Estimates from a network trained on simulations (not calculations):

Crystal	Symmetry	Method	Result
Sr2NiAuN	P4/mmm	ML-r²SCAN	bulk modulus B 72 GPa
LiZr3In5GePt2	Pmmn	ML-r²SCAN	room-temperature resistivity 39 micro-ohm cm